ML estimates for real and hypothetical materials

Sr₈Li₃ZnNi₃Ge₁₃ (Cm, #8) / ML-r²SCAN / incompressibility: 54 GPa
La₃GeP₂ (Immm, #71) / ML-r2SCAN+rVV10 / incompressibility: 69 GPa
Hf₂Zr₇VN₁₀ (Pm, #6) / ML-r²SCAN / incompressibility: 255 GPa
AlTiTaN₄ (C2/m, #12) / ML-r²SCAN / incompressibility: 247 GPa